* AlSb₃Pd₃Rh₁₇ (space group P2/m, #10): ML-r2SCAN maximum plasma frequency 3.88 eV
* CeNd₈Si₅Sn₂ (space group Pmmn, #59): ML-r2SCAN maximum plasma frequency 1.75 eV